Estimates for ideal, clean interfaces

[ML-predicted r2SCAN+rVV10] P63/mmc Dy(10-10) deposited on R-3m RbLaO2(10-14) (remark: this method failed a lab check: work of separation): work of separation = 0.96 J/m²